A fitted model's guesses for materials that may not exist

ML-HSE06 run on Sb2S3 in Pnma, (201) surface, from the bulk band edges finished: ionization energy = 5.89 eV
ML-r²SCAN+rVV10 with HSE06 band edges run on Pd(001)/andalusite-type Al2SiO5(001) finished: electron barrier = 4.09 eV
ML-HSE06 run on Mg2SbF in P21/c, no. 14, antisite antimony on the fluorine sublattice (remark: further charges may be stable) finished: transition level above valence band (+1/0) = 0.49 eV
ML-r²SCAN+rVV10 run on InSe(0001) (P-6m2)/BaGeF6(11-20) (R-3m) (remark: this method failed a lab check) finished: work of separation = 0.20 J/m²
ML-r²SCAN+rVV10 with HSE06 band edges run on Zn(0001)/orthorhombic perovskite-type LaScO3(010) finished: electron barrier = 2.55 eV
an ML model of a learned potential run on amorphous 65.8SiO2·24.8Al2O3·9.4Y2O3 finished: density = 2.84 g/cm³
ML-r²SCAN+rVV10 with HSE06 band edges run on Tl(0001)/GeO2(101) (rutile type) finished: electron barrier = 0.52 eV
ML-r²SCAN with HSE06's shift run on amorphous 65.4Y2O3·15.4Nb2O5·11.5Ga2O3·7.7ZrO2 (remark: a learned potential made the glass; this method failed a lab check) finished: estimated Tauc gap = 4.62 eV
ML-r2SCAN run on Pd2Mo3 in P63/mmc, (0001) surface finished: work function = 4.59 eV
ML-r²SCAN with HSE06 band edges run on Hf2N2Se in Immm, no. 71, bromine dopant on a selenium site (remark: further charges may be stable) finished: transition level above valence band (+1/0) = 2.60 eV
ML-r²SCAN+U run on BaCr(AsO4)2 in C2/m, no. 12 finished: electron effective mass = 4.4 electron masses
ML-r²SCAN, quasi-harmonic to first order run on Y2Zn2GeSi in Pmmn finished: mean linear thermal expansion at 300 K by r2SCAN = 12.3 10⁻⁶/K
ML-r2SCAN run on Ta4B3 in I41/amd, no. 141, (110)-oriented surface finished: work function = 4.34 eV
ML-r2SCAN run on amorphous 58.9SrO·39.6SiO2·1.5Al2O3 (remark: a learned potential made the glass) finished: formation energy = -3.18 eV/atom
ML-r2SCAN run on amorphous 58Al2O3·23Sc2O3·19In2O3 (remark: a learned potential made the glass) finished: estimated gap with tail states = 3.60 eV
ML-r2SCAN run on Sr3Ag2O5 in Immm, no. 71 finished: shear modulus = 50 GPa